Surrogate-model predictions

[surrogate HSE06] diamond-cubic Ge (Fd-3m), single N interstitial in the first coordination shell of one Sn atom in place of a host Ge atom: binding energy (positive if they attract) (Fermi level at mid-gap) = 0.2 eV
[ML-predicted r2SCAN] YOF (R-3m), B migration by the interstitial mechanism, rhombohedral, charge +1: activation energy for migration = 1.07 eV
[ML-predicted HSE06] θ-Al2O3, Nb_Al-C_i pair: energy released by the reaction Nb_Al(0) + C_i(0) → Nb_Al–C_i(0) = 1.9 eV
[ML-predicted HSE06] CuAu-I ordered InGaAs2, Mo_Ga-Cu_i pair, an ordered alloy: binding energy (attraction positive) for Mo_Ga(0) + Cu_i(+1) → Mo_Ga–Cu_i(+1) = 0.21 eV